Estimates for ideal, clean interfaces

{"compound": "tetragonal ZrO2 (001) with a NiB (111) overlayer", "method": "estimated r²SCAN+rVV10", "remark": "this method failed a lab check: work of separation", "interface separation energy [J m⁻²]": 0.84}
{"compound": "Pm-3m TmIn3(100) on Fm-3m Ir2P(100)", "method": "estimated r²SCAN+rVV10", "interface separation energy [J m⁻²]": 4.05}
{"compound": "P63mc MoN(10-11) on P42/mnm TaO2(101)", "method": "estimated r²SCAN+rVV10", "interface separation energy [J m⁻²]": 2.78}
{"compound": "Fm-3m Ca(110) on Pm-3m LaMg(100)", "method": "estimated r²SCAN+rVV10", "interface separation energy [J m⁻²]": 1.12}
{"compound": "HfGe2 (010) with a Sb (0001) overlayer", "method": "estimated r²SCAN+rVV10", "interface separation energy [J m⁻²]": 1.13}
{"compound": "CaO (100) with a CdBr2 (0001) [4H polytype] overlayer", "method": "estimated r²SCAN+rVV10", "interface separation energy [J m⁻²]": 0.31}
{"compound": "Pm-3m CsPbCl3(100) on Pa-3 RuS2(100)", "method": "estimated r²SCAN+rVV10", "interface separation energy [J m⁻²]": 0.58}
{"compound": "K (110)–Ru-terminated RuSi (111) interface", "method": "estimated r²SCAN+rVV10", "remark": "this method has passed no lab check, and failed one on pairs that react", "work of interfacial separation per unit area [J m⁻²]": 1.16}
{"compound": "Pnma LaLuO3(001) on Imma SiB3(010)", "method": "estimated r²SCAN+rVV10", "interface separation energy [J m⁻²]": 1.69}
{"compound": "AgInS2 (101) with a FePt (101) overlayer", "method": "estimated r²SCAN+rVV10", "remark": "this method failed a lab check: work of separation", "interface separation energy [J m⁻²]": 1.62}
{"compound": "TaN (10-11) [P-62m] with a TiAl3 (112) overlayer", "method": "estimated r²SCAN+rVV10", "interface separation energy [J m⁻²]": 3.11}
{"compound": "KAuO2 (010) with a Ru (10-10) overlayer", "method": "estimated r²SCAN+rVV10", "remark": "this method failed a lab check: work of separation", "interface separation energy [J m⁻²]": 0.51}
{"compound": "P6/mmm NdGa2(0001) on Cm ScAl3N4(010) [wurtzite (11-20)]", "method": "estimated r²SCAN+rVV10", "remark": "this method failed a lab check: work of separation", "interface separation energy [J m⁻²]": 1.9}
{"compound": "ThN (100) with a bcc W (110) overlayer", "method": "estimated r²SCAN+rVV10", "interface separation energy [J m⁻²]": 2.71}
{"compound": "LaLuO3 (100) with a Ge3N4 (10-10) overlayer", "method": "estimated r²SCAN+rVV10", "interface separation energy [J m⁻²]": 2.26}
{"compound": "PtSe2 (0001) with a Ta2C (01-11) overlayer", "method": "estimated r²SCAN+rVV10", "interface separation energy [J m⁻²]": 1.63}